{"formula": "amorphous P–Al–O (17.5 at.% P, 15.5 at.% Al and 67 at.% O)", "xc": "ML-r²SCAN", "remark": "a learned potential made the glass", "dielectric constant κ (static)": 4.90}
{"formula": "amorphous Al–Ge–B–Ti–O (22.7 at.% Al, 8.7 at.% Ge, 4.5 at.% B, 1.9 at.% Ti and 62.1 at.% O)", "xc": "ML-r²SCAN", "remark": "a learned potential made the glass", "dielectric constant κ (static)": 8.4}
{"formula": "amorphous Si–Y–La–Al–O (20.5 at.% Si, 7.5 at.% Y, 5.4 at.% La, 2.5 at.% Al and 64.1 at.% O)", "xc": "ML-r²SCAN", "remark": "a learned potential made the glass", "dielectric constant κ (static)": 9.8}
{"formula": "amorphous Si–Sr–O–N (35.4 at.% Si, 2.3 at.% Sr, 41.2 at.% O and 21.2 at.% N)", "xc": "ML-r²SCAN", "remark": "a learned potential made the glass", "dielectric constant κ (static)": 6.01}
{"formula": "amorphous H54C27Si13O6 at 1.895 g/cm³", "xc": "ML-r²SCAN", "remark": "a learned potential made the glass", "dielectric constant κ (static)": 4.43}
{"formula": "amorphous SbTeS (atomic ratio Sb:Te:S = 36:17:47)", "xc": "ML-r²SCAN", "remark": "a learned potential made the glass", "dielectric constant κ (static)": 28.8}
{"formula": "amorphous As84Hf16 oxide", "xc": "ML-r²SCAN", "remark": "a learned potential made the glass", "dielectric constant κ (static)": 9.3}
{"formula": "amorphous BaGeAsSe (atomic ratio Ba:Ge:As:Se = 42:10:4:44)", "xc": "ML-r²SCAN", "remark": "a learned potential made the glass", "dielectric constant κ (static)": 16.9}
{"formula": "amorphous Zn–In–Ge–Hf–O (15.7 at.% Zn, 10.1 at.% In, 8 at.% Ge, 6.4 at.% Hf and 59.8 at.% O)", "xc": "ML-r²SCAN", "remark": "a learned potential made the glass", "dielectric constant κ (static)": 14.2}
{"formula": "amorphous Si26.6Al6.7Zn1.8O65", "xc": "ML-r²SCAN", "remark": "a learned potential made the glass", "dielectric constant κ (static)": 4.54}
{"formula": "amorphous Si–Ta–O (22.9 at.% Si, 8.9 at.% Ta and 68.2 at.% O)", "xc": "ML-r²SCAN", "remark": "a learned potential made the glass", "dielectric constant κ (static)": 6.22}
{"formula": "amorphous SiTeSe (atomic ratio Si:Te:Se = 17:2:81)", "xc": "ML-r²SCAN", "remark": "a learned potential made the glass", "dielectric constant κ (static)": 7.10}
{"formula": "amorphous Zn–In–Mg–O (35.1 at.% Zn, 7.7 at.% In, 5.3 at.% Mg and 51.9 at.% O)", "xc": "ML-r²SCAN", "remark": "a learned potential made the glass", "dielectric constant κ (static)": 12.6}
{"formula": "amorphous TiH (atomic ratio Ti:H = 91:9, ρ = 2.226 g/cm³)", "xc": "ML-r²SCAN", "remark": "a learned potential made the glass", "dielectric constant κ (static)": 15.7}
{"formula": "amorphous Hf–Al–Si–O (13.1 at.% Hf, 11.6 at.% Al, 10.6 at.% Si and 64.7 at.% O)", "xc": "ML-r²SCAN", "remark": "a learned potential made the glass", "dielectric constant κ (static)": 10.0}
{"formula": "amorphous La–Ti–O (19 at.% La, 17.5 at.% Ti and 63.5 at.% O)", "xc": "ML-r²SCAN", "remark": "a learned potential made the glass", "dielectric constant κ (static)": 24.3}
{"formula": "amorphous Zn75Ga13Al12 oxide", "xc": "ML-r²SCAN", "remark": "a learned potential made the glass", "dielectric constant κ (static)": 11.5}
{"formula": "amorphous Ta23.3Ti4.1Hf2.1O70.5", "xc": "ML-r²SCAN", "remark": "a learned potential made the glass", "dielectric constant κ (static)": 19.9}
{"formula": "amorphous ZrAsTe (atomic ratio Zr:As:Te = 28:45:27)", "xc": "ML-r²SCAN", "remark": "a learned potential made the glass", "dielectric constant κ (static)": 22.5}
{"formula": "amorphous La33.2Sr4.9Zr2.4O59.5", "xc": "ML-r²SCAN", "remark": "a learned potential made the glass", "dielectric constant κ (static)": 24.9}
{"formula": "amorphous Nb–Sc–O (19.9 at.% Nb, 12.2 at.% Sc and 67.9 at.% O)", "xc": "ML-r²SCAN", "remark": "a learned potential made the glass", "dielectric constant κ (static)": 22.9}
{"formula": "amorphous Sc–La–Hf–O–N (23.7 at.% Sc, 11.4 at.% La, 8.8 at.% Hf, 28.1 at.% O and 28.1 at.% N)", "xc": "ML-r²SCAN", "remark": "a learned potential made the glass", "dielectric constant κ (static)": 25.4}
{"formula": "amorphous W43Ba41Si16 oxide", "xc": "ML-r²SCAN", "remark": "a learned potential made the glass", "dielectric constant κ (static)": 10.2}
{"formula": "amorphous Hf45Zr29Al26 oxide", "xc": "ML-r²SCAN", "remark": "a learned potential made the glass", "dielectric constant κ (static)": 18.0}
{"formula": "amorphous Na67Ni33 oxide", "xc": "ML-r²SCAN", "remark": "a learned potential made the glass", "dielectric constant κ (static)": 9.5}
{"formula": "amorphous MgO (atomic ratio Mg:O = 93:7, ρ = 2.232 g/cm³)", "xc": "ML-r²SCAN", "remark": "a learned potential made the glass", "dielectric constant κ (static)": 13.8}
{"formula": "amorphous SiN:H (75 at.% Si, 12 at.% N and 13 at.% H, ρ = 2.211 g/cm³)", "xc": "ML-r²SCAN", "remark": "a learned potential made the glass", "dielectric constant κ (static)": 14.2}
{"formula": "amorphous Te–Ti–Zr–O–N (28.2 at.% Te, 5 at.% Ti, 2.5 at.% Zr, 50.2 at.% O and 14.1 at.% N)", "xc": "ML-r²SCAN", "remark": "a learned potential made the glass", "dielectric constant κ (static)": 22.6}
{"formula": "amorphous Si–Nb–Ti–P–O (15.5 at.% Si, 5.4 at.% Nb, 5.7 at.% Ti, 5.1 at.% P and 68.4 at.% O)", "xc": "ML-r²SCAN", "remark": "a learned potential made the glass", "dielectric constant κ (static)": 7.35}
{"formula": "amorphous Nb55Hf34Al11 oxide", "xc": "ML-r²SCAN", "remark": "a learned potential made the glass", "dielectric constant κ (static)": 18.8}
{"formula": "amorphous Ta52Al37Sr11 oxide", "xc": "ML-r²SCAN", "remark": "a learned potential made the glass", "dielectric constant κ (static)": 13.2}
{"formula": "amorphous In–Ga–Si–Hf–O (24.7 at.% In, 6.6 at.% Ga, 5.4 at.% Si, 1.9 at.% Hf and 61.5 at.% O)", "xc": "ML-r²SCAN", "remark": "a learned potential made the glass", "dielectric constant κ (static)": 13.8}